{"formula": "amorphous Ti76Ba24 oxide", "xc": "ML-r²SCAN+rVV10", "remark": "a learned potential made the glass", "formation energy [eV/atom]": -3.38}
{"formula": "amorphous Ca47Cu19Zr34", "xc": "ML-r2SCAN", "remark": "a learned potential made the glass", "formation energy [eV/atom]": 0.15}
{"formula": "amorphous Hf32Ta30B21Nb17 oxide", "xc": "ML-r²SCAN+rVV10", "remark": "a learned potential made the glass", "formation energy [eV/atom]": -3.10}
{"formula": "amorphous Ge83Mo12Te3Zr2 oxide", "xc": "ML-r²SCAN+rVV10", "remark": "a learned potential made the glass", "formation energy [eV/atom]": -1.83}